ML-r2SCAN+rVV10 gives a film of trigonal Si3N4 (10-10) on NaInSe2 (10-14) (remark: this method failed a lab check) a W_sep of 1.21 J m-2.

ML-r2SCAN meta-GGA predicts that hexagonal WCu6 (No. 176) has a shear modulus of elasticity of 60 GPa.

ML-r2SCAN meta-GGA predicts that the amorphous SiO2/HfO2 interface with 10.9×10¹⁴ cations per cm² (50% Ca, 50% Ce) added as an oxide layer (remark: a learned potential made the glass; this method failed a lab check; the HfO2 is largely crystalline) has a Vth shift of -0.632 V.

ML-r2SCAN+U gives hexagonal FeAlAtO6 (No. 186) an effective mass of a hole (m*h) of 3.6 m_0.